Rough figures, taken from calculations and perturbed at random

GeO2 (P42/mnm), Hf migration by the vacancy mechanism, rutile, on Ge's site, paired with a vacancy of Ge, charge -4 / approximate r2SCAN meta-GGA / migration barrier height along [1 1 0]: 3.33 eV